Surrogate-model predictions

estimated hybrid DFT (HSE06) gives Cl on N's site next to a vacancy of Al in wurtzite AlN (P63mc) a binding energy (Cl_N[2+] + V_Al[3-] ⇌ (Cl_N-V_Al)[-], positive if bound) of 4.62 eV.
ML-predicted hybrid DFT (HSE06) gives the V_B–Crᵢ center in hexagonal BN a binding energy (V_B[-] + Crᵢ[2+] ⇌ (V_B-Crᵢ)[+], positive if bound) of 5.72 eV.
surrogate hybrid DFT (HSE06) gives a defect pair of Na on the Zr site and interstitial vanadium in monoclinic ZrO₂ a binding energy (Na_Zr[3-] + vanadiumᵢ[2+] ⇌ (Na_Zr-vanadiumᵢ)[-], positive if bound) of 2.02 eV.
estimated hybrid DFT (HSE06) gives Sb on In's site next to interstitial Cl in bixbyite In2O3 (Ia-3) a binding energy (Sb_In[2+] + Clᵢ[+] + e⁻ ⇌ (Sb_In-Clᵢ)[2+], positive if bound) of -0.52 eV.
surrogate hybrid DFT (HSE06) gives the In_Zr–Hᵢ center in ordered Hf₀.₅Zr₀.₅O₂ (Pc, monoclinic) (atomically ordered alloy) a binding energy (In_Zr[-] + Hᵢ[+] ⇌ (In_Zr-Hᵢ)[0], positive if bound) of 0.37 eV.
ML-predicted hybrid DFT (HSE06) predicts that La on Hf's site next to Mo on Hf's site in monoclinic HfO2 (P21/c) has a binding energy (La_Hf[-] + Mo_Hf[+] ⇌ (La_Hf-Mo_Hf)[0], positive if bound) of 0.4 eV.
estimated hybrid DFT (HSE06) gives the Cuᵢ–Fᵢ center in Si-I a binding energy (neutral pair from neutral constituents, positive if bound) of 1.43 eV.
ML-estimated hybrid DFT (HSE06) predicts that the Ge_Al–S_O center in α-Al₂O₃ (R3̄c, rhombohedral) has a binding energy (neutral pair from neutral constituents, positive if bound) of 0.73 eV.
surrogate hybrid DFT (HSE06) gives Cd on In's site next to Sc on In's site in InGaZnO4 (P2/m) (an ordered alloy) a binding energy (Cd_In[+] + Sc_In[0] ⇌ (Cd_In-Sc_In)[+], positive if bound) of 0.15 eV.
ML-estimated hybrid DFT (HSE06) predicts that Sr on Si's site next to interstitial Cl in 4H-SiC (P63mc) has a binding energy (Sr_Si[0] + Clᵢ[+] ⇌ (Sr_Si-Clᵢ)[+], positive if bound) of 1.21 eV.
surrogate hybrid DFT (HSE06) gives Ti on Ga's site next to W on Ga's site in β-Ga2O3 (C2/m) a binding energy (n-type limit, EF = Ec, positive if bound) of 0.02 eV.
ML-estimated hybrid DFT (HSE06) gives interstitial Co next to interstitial Mn in ceria (CeO2) (Fm-3m) a binding energy (Coᵢ[+] + Mnᵢ[+] ⇌ (Coᵢ-Mnᵢ)[2+], positive if bound) of 0.55 eV.
ML-hybrid DFT (HSE06) predicts that the K_Sn–Cuᵢ center in α-SnO (P4/nmm, tetragonal) has a binding energy (K_Sn[-] + Cuᵢ[+] ⇌ (K_Sn-Cuᵢ)[0], positive if bound) of 0.36 eV.
ML-estimated hybrid DFT (HSE06) predicts that the Ti_La–Cᵢ center in hexagonal La₂O₃ (P3̄m1, trigonal) has a binding energy (neutral pair from neutral constituents, positive if bound) of 1.5 eV.
surrogate hybrid DFT (HSE06) gives the Mg_Hf–Y_Hf center in hafnon (HfSiO₄) a binding energy (Mg_Hf[+] + Y_Hf[0] ⇌ (Mg_Hf-Y_Hf)[+], positive if bound) of 0.54 eV.
ML-hybrid DFT (HSE06) predicts that the O_C–Nᵢ center in C (Fd3̄m, cubic) has a binding energy (O_C[0] + Nᵢ[0] ⇌ (O_C-Nᵢ)[0], positive if bound) of 4.41 eV.
estimated hybrid DFT (HSE06) predicts that Zn on Y's site next to a vacancy of O in cubic Y2O3 (Ia-3) has a binding energy (Zn_Y[0] + V_O[2+] ⇌ (Zn_Y-V_O)[2+], positive if bound) of 1.21 eV.
estimated hybrid DFT (HSE06) predicts that the As_O–B_Sn center in rutile SnO₂ has a binding energy (As_O[3+] + B_Sn[-] ⇌ (As_O-B_Sn)[2+], positive if bound) of 3.78 eV.
ML-hybrid DFT (HSE06) predicts that the Hf_Mg–Se_O center in rocksalt MgO has a binding energy (Hf_Mg[2+] + Se_O[+] ⇌ (Hf_Mg-Se_O)[3+], positive if bound) of -0.81 eV.
ML-predicted hybrid DFT (HSE06) predicts that the C_Si–Re_Si center in alpha-quartz SiO₂ has a binding energy (neutral pair from neutral constituents, positive if bound) of 0.84 eV.
ML-predicted hybrid DFT (HSE06) gives the Ag_Ti–Liᵢ center in rutile TiO₂ a binding energy (neutral pair from neutral constituents, positive if bound) of 3.09 eV.
estimated hybrid DFT (HSE06) gives the Ca_Si–Sr_Si center in β-Si₃N₄ (P6₃/m, hexagonal) a binding energy (Ca_Si[2-] + Sr_Si[2-] ⇌ (Ca_Si-Sr_Si)[4-], positive if bound) of -1.48 eV.
ML-hybrid DFT (HSE06) gives vanadium (V, which isn't a vacancy) on Ge's site next to interstitial O in diamond-cubic Ge (Fd-3m) a binding energy (neutral pair from neutral constituents, positive if bound) of 0.65 eV.
ML-estimated hybrid DFT (HSE06) predicts that the P_Ca–V_Ca center in cubic CaF₂ has a binding energy (neutral pair from neutral constituents, positive if bound) of 7.78 eV.
surrogate hybrid DFT (HSE06) predicts that the Zn_Ga–Beᵢ center in CuAu-I ordered In₀.₅Ga₀.₅As (atomically ordered alloy) has a binding energy (Zn_Ga[-] + Beᵢ[2+] ⇌ (Zn_Ga-Beᵢ)[+], positive if bound) of 0.87 eV.
surrogate hybrid DFT (HSE06) gives Al on Cd's site next to Ca on Cd's site in zinc-blende CdTe (F-43m) a binding energy (Al_Cd[+] + Ca_Cd[0] ⇌ (Al_Cd-Ca_Cd)[+], positive if bound) of 0.08 eV.
ML-hybrid DFT (HSE06) gives the C_N–Lu_Ga center in wurtzite GaN (P6₃mc, hexagonal) a binding energy (C_N[-] + Lu_Ga[0] ⇌ (C_N-Lu_Ga)[-], positive if bound) of -0.42 eV.
ML-predicted hybrid DFT (HSE06) predicts that the Mg_Ge–N_O center in α-quartz GeO₂ has a binding energy (Mg_Ge[2-] + N_O[-] ⇌ (Mg_Ge-N_O)[3-], positive if bound) of -1.98 eV.
ML-estimated hybrid DFT (HSE06) predicts that the Fe_In–S_P center in ZB InP has a binding energy (n-type limit, EF = Ec, positive if bound) of 0.6 eV.
ML-predicted hybrid DFT (HSE06) predicts that the Sn_Ge–Naᵢ center in zincblende Si₀.₅Ge₀.₅ (atomically ordered alloy) has a binding energy (neutral pair from neutral constituents, positive if bound) of 0.11 eV.
ML-hybrid DFT (HSE06) gives the La_Ga–Mg_Ga center in zincblende GaP a binding energy (La_Ga[0] + Mg_Ga[-] ⇌ (La_Ga-Mg_Ga)[-], positive if bound) of 0.02 eV.